Machine-learning estimates, not calculations

- polar orthorhombic HfO2 [Pca2_1, orthorhombic], complex formed by a Sn-for-Hf substitution and a C-for-O substitution: surrogate HSE06 (remark: shallow levels aren't counted) (+2/+4) transition level above the valence band 2.78 eV
- c-In2O3, complex formed by a Zr-for-In substitution and a B-for-In substitution: ML-HSE06 (remark: shallow levels aren't counted) (+1/+2) double donor level above the valence band 0.42 eV
- fluorite-type CoSi2, vacancy-mediated Cd diffusion on the Si sublattice: surrogate r²SCAN migration barrier 1.98 eV
- 2H-WS2 [P6_3/mmc, hexagonal], complex formed by a Cu interstitial and a Cl-for-S substitution: surrogate HSE06 pairing energy (Cl_S[0] + Cu_i[+1] ⇌ (Cl_S–Cu_i)[+1], energy cost of separating the pair) 0.1 eV
- zinc-blende SiGe [F-43m], Mg on Si's site next to P on Si's site, an ordered alloy: estimated HSE06 (remark: shallow levels aren't counted) (-1/0) acceptor level above the valence band 0.1 eV
- CdTe (cadmium telluride), complex formed by a C interstitial and a W-for-Cd substitution: ML-HSE06 pairing energy (EF at the VBM, energy cost of separating the pair) -0.44 eV
- GaN (gallium nitride), complex formed by an O interstitial and an O-for-N substitution: ML-predicted HSE06 (remark: shallow levels aren't counted) (-1/+1) transition level above the valence band 1.71 eV
- GaP [F-43m], S migration by the interstitial mechanism, zinc-blende, charge +1: ML-r²SCAN migration barrier 1.15 eV
- rutile GeO2, complex formed by a Li interstitial and a Cu interstitial: ML-HSE06 pairing energy (neutral defects, energy cost of separating the pair) 0.64 eV
- α-quartz SiO2 [P3_221, trigonal], complex formed by the Si self-interstitial and a N interstitial: estimated HSE06 pairing energy (N_i[-1] + Si_i[0] ⇌ (N_i–Si_i)[-1], energy cost of separating the pair) 1.77 eV
- Si, complex formed by a substitutional Ti dopant and a substitutional S dopant: surrogate HSE06 pairing energy (S_Si[0] + Ti_Si[0] ⇌ (S_Si–Ti_Si)[0], energy cost of separating the pair) 0.96 eV
- monoclinic ZrO2 [P21/c], S on O's site next to interstitial O: surrogate HSE06 pairing energy (Fermi level at the host's own trapped hole's level, energy cost of separating the pair) 0.82 eV
- hexagonal BN, complex formed by an As-for-B substitution and an Ag-for-B substitution: ML-HSE06 pairing energy (Ag_B[-2] + As_B[0] ⇌ (Ag_B–As_B)[-2], energy cost of separating the pair) 0.54 eV
- sinoite (Si2N2O), complex formed by a F-for-N substitution and a B-for-Si substitution: estimated HSE06 pairing energy (B_Si[-1] + F_N[+2] ⇌ (B_Si–F_N)[+1], energy cost of separating the pair) 3.68 eV
- GaAs (gallium arsenide), complex formed by a Si-for-As substitution and a Mo-for-Ga substitution: ML-estimated HSE06 pairing energy (neutral defects, energy cost of separating the pair) 1.33 eV
- 4H-SiC, vacancy-mediated Zn diffusion on the Si sublattice, q=-3: ML-r²SCAN migration barrier 3.21 eV
- AlN (aluminum nitride), complex formed by a Si-for-Al substitution and a Mn-for-Al substitution: ML-HSE06 (remark: shallow levels aren't counted) (0/+1) donor level above the valence band 1.76 eV
- β-Si3N4, complex formed by a N vacancy and a Ta-for-Si substitution: surrogate HSE06 (remark: shallow levels aren't counted) (-1/0) acceptor level above the valence band 3.67 eV
- garnet Y3Al5O12, interstitial Ta diffusion, q=+3: estimated r²SCAN migration barrier 1.61 eV
- A-La2O3, complex formed by a Si-for-La substitution and a Ca-for-La substitution: ML-predicted HSE06 (remark: shallow levels aren't counted) (+1/+2) double donor level above the valence band 0.64 eV
- rhombohedral LaAlO3 [R-3c, rhombohedral], complex formed by a S-for-O substitution and a C-for-O substitution: estimated HSE06 (remark: shallow levels aren't counted) (+6/+8) transition level above the valence band 0.59 eV
- θ-Al2O3 [C2/m], Zr on Al's site next to interstitial C: ML-estimated HSE06 pairing energy (neutral defects, energy cost of separating the pair) 2.23 eV
- β-Ga2O3, vacancy-mediated La diffusion on the Ga sublattice, q=-3: ML-predicted r²SCAN migration barrier 2.45 eV
- CaF2 [Fm-3m], B on Ca's site next to interstitial Ca: surrogate HSE06 (remark: shallow levels aren't counted) (0/+1) donor level above the valence band 7.84 eV
- antiferrodistortive SrTiO3, complex formed by a C-for-Ti substitution and a C-for-Ti substitution: ML-predicted HSE06 (remark: shallow levels aren't counted) (+1/+2) double donor level above the valence band 0.59 eV
- HfZrO4 (hafnium zirconium oxide) [Pc, monoclinic], complex formed by a Ti-for-Hf substitution and an Ag-for-Hf substitution, ordered mixed crystal: ML-HSE06 pairing energy (EF at midgap, energy cost of separating the pair) 0.34 eV
- InP (indium phosphide), complex formed by a C interstitial and a Si-for-P substitution: ML-estimated HSE06 pairing energy (neutral defects, energy cost of separating the pair) 1.63 eV
- MgO (magnesium oxide), complex formed by a Zn-for-Mg substitution and a Sr-for-Mg substitution: ML-HSE06 pairing energy (neutral defects, energy cost of separating the pair) 0.18 eV
- rutile TiO2 [P4_2/mnm, tetragonal], complex formed by a Cl interstitial and a Si-for-O substitution: surrogate HSE06 pairing energy (Si_O[+4] + Cl_i[+1] ⇌ (Si_O–Cl_i)[+5], energy cost of separating the pair) 0.57 eV
- Cu2O [Pn-3m], vanadium migration by the interstitial mechanism, cuprite, charge +3: ML-HSE06 migration barrier 0.82 eV
- wurtzite BeO, complex formed by a N interstitial and an O vacancy: ML-estimated HSE06 (remark: shallow levels aren't counted) (+3/+4) transition level above the valence band 0.03 eV
- diamond-cubic Ge [Fd-3m], Sb on Ge's site next to interstitial K: ML-estimated HSE06 (remark: shallow levels aren't counted) (0/+2) transition level above the valence band 0.66 eV